Surrogate-model predictions

* C(111) (Fd-3m) covered by In4Te3(010) (Pnnm): ML-r2SCAN+rVV10 work of separation (WoS) 1.41 J m⁻²
* ScRh3(100) (Pm-3m) covered by YB6(110) (Pm-3m): ML-r2SCAN+rVV10 work of separation (WoS) 4.71 J m⁻²
* Im-3m Nb(110) on C2/m Pt3Si(10-1): ML-r2SCAN+rVV10 work of separation (WoS) 4.26 J m⁻²
* Cmcm BaPd(111) on I4/mmm Sr2TiO4(001): ML-r2SCAN+rVV10 (remark: this method failed a lab check: work of separation) work of separation (WoS) 0.76 J m⁻²